Estimated by a model fitted to DFT

Task: estimate the ML-HSE06 result for Sr on Hf's site next to interstitial Cu in HfO2 (space group Pca21).
Answer: binding energy (positive if they attract) (Sr_Hf(-2) + Cu_i(-1) → Sr_Hf–Cu_i(-3)) 0.28 eV

Q: What does estimated HSE06 give for the cadmium–vacancy pair moving on the silicon sublattice in 4H-SiC (space group P63mc) (-3 charge state)?
A: The migration barrier is 3.34 eV.

Q: What does estimated HSE06 give for the Na_{Al}–Zn_{Al} pair in Al1 N1?
A: The binding energy (positive if they attract) (Na_Al(+1) + Zn_Al(0) → Na_Al–Zn_Al(+1)) is 0.43 eV.

Q: What does ML-estimated HSE06 give for the Be_{Hf}–C_{i} pair in Hf1 O4 Zr1 (space group Pc) (an ordered alloy) (remark: shallow levels aren't counted)?
A: The transition level above valence band (+2/0) is 3.52 eV.